Estimates from a network trained on simulations for materials that may not exist (not calculations):

Q: What does ML-r2SCAN give for Sc9Ga5Fe6Ir12 (I4_1/amd)?
A: The elastic constant (C12) is 122 GPa.

Task: estimate the ML-r2SCAN result for Y3Pd2V4 (P6_3/mmc) (remark: probably metallic, and in good metals electrons carry most of the heat).
Answer: minimum lattice thermal conductivity 0.688 W/(m K)

Task: estimate the ML-r2SCAN result for AlNiSi2 (P2_1).
Answer: volume 13.9 Å³ per atom

Task: estimate the ML-r²SCAN+rVV10 with HSE06 band edges result for Fm-3m copper(111) on an Imma Ca3GeO(110) substrate (remark: this method failed a lab check).
Answer: hole barrier -0.13 eV

Task: estimate the ML-r²SCAN+rVV10 result for La5RhIn2 (Pbam).
Answer: resistivity times mean free path along best axis 24.0 ×10⁻¹⁶ Ω m²

Q: What does ML-r2SCAN give for KF2 (Pbca)?
A: The isochoric specific heat at 298 K is 0.902 J/(g K).

Task: estimate the ML-r2SCAN result for Sr3GaAl (Pmmn).
Answer: mean interband ε2 from 800 to 2500 nm 21.3

Q: What does ML-r2SCAN give for Ba2Y36Si5Ni18Pd6 (C2/m)?
A: The resistivity times mean free path is 38.8 ×10⁻¹⁶ Ω m².